To the reader: each result here is what a machine-learned model estimates the named functional would give, not a calculation or measurement. Some random noise has been added.

The relaxed work of separation (cost per unit area of detaching the film, with the impurity on the more favourable face) for an interface holding Cl at a coverage of 0.56 ML between Ag(001) and Sr-ended SrHfO3(010) (orthorhombic perovskite structure) (remark: this method failed a lab check: a work of adhesion's change between two substrates), according to ML-estimated r2SCAN+rVV10, is 1.1 J/m².
The relaxed work of separation (cost per unit area of detaching the film, with the impurity on the more favourable face) that ML-estimated r2SCAN+rVV10 assigns to Mo(110) deposited over 14.1 O atoms per square nanometre on Fe2P-type Pd2Si(10-11) (remark: this method has passed no lab check, and failed one on pairs that react) is about 1.0 J/m².
For the Rh(001)-on-Ga2O3(11-20) (corundum structure) interface carrying 6.5e14 atoms/cm² of B (remark: not checked against measurements), the ML-estimated r2SCAN relaxed work of separation (impurity left on the energetically preferred surface) is 1.38 J/m2.
The ML-estimated r2SCAN prediction for the work of separation (relaxed separated slabs minus the joined interface, per unit area, with the impurity on its preferred side) of the NiAl(110)/N-ended Ta2N(-12-11) (ε-Fe2N structure) interface with F at a dose of 3.9e14 cm^-2 (remark: not checked against measurements) is 1.2 J/m².
Note that the ML-estimated r2SCAN relaxed interfacial work of separation for a layer of Hf(0001) on a substrate of Hf-ended aluminium diboride-type HfB2(0001) with 13.5 O atoms per square nanometre sandwiched between them (remark: not checked against measurements) is 2.8 J/m2.
ML-estimated r2SCAN+rVV10 relaxed separation energy per unit area for the In(101)-on-C49-type ZrSi2(001) interface carrying 6.4 C atoms per square nanometre (remark: this method has passed no lab check, and failed one on pairs that react): 1.17 J/m2.
[ML-estimated r2SCAN+rVV10] The relaxed separation energy per unit area for rock salt-type ZrN(001) coated with W(110), with H at a coverage of 1/4 ML at the boundary (remark: this method has passed no lab check, and failed one on pairs that react) is about 2.9 J/m².
System: N-ended ε-TaN-type TaN(11-21) coated with W(110), with C at an areal density of 10.7 nm^-2 at the boundary (remark: not checked against measurements); functional: ML-estimated r2SCAN; work of adhesion (energy per area to part the interface into relaxed surfaces, leaving the impurity where the energy is lower): 2.6 J/m².
Going by ML-estimated r2SCAN, the relaxed separation work for the Ag(111)/VSi2(11-21) (C40 structure) interface after the addition of 5.7e14 atoms/cm² of O (remark: not checked against measurements) should be 0.5 J/m2.
Using ML-estimated r2SCAN, we find that the impurity-modified work of separation for B-ended aluminium diboride-type NbB2(0001) coated with Au(001), with H at an areal density of 7.0 nm^-2 at the boundary (remark: not checked against measurements) is 0.9 J/m².
When the TiN(001)/FeB-type HfSi(111) boundary decorated with a sheet density of 9.3e14 O atoms per cm² (remark: not checked against measurements) is treated with ML-estimated r2SCAN, the film-substrate work of separation (including relaxation, with the impurity remaining on the surface where it is more stable) is 0.8 J/m2.
Within the ML-estimated r2SCAN+rVV10 approximation, the relaxed film-substrate work of separation for Rh(001) on IrO2(100) (rutile structure) with H at an areal density of 8.3 nm^-2 trapped beneath the film (remark: this method has passed no lab check, and failed one on pairs that react) takes the value 2.5 J/m².
For the separation energy per unit area (after relaxation, impurity kept on the side that minimizes the energy) for delafossite-type PtCoO2(11-20) coated with Ce(111), with 12.7 atoms of B per square nanometre at the boundary (remark: this method has passed no lab check, and failed one on pairs that react), the ML-estimated r2SCAN+rVV10 value is 3.78 J/m2.
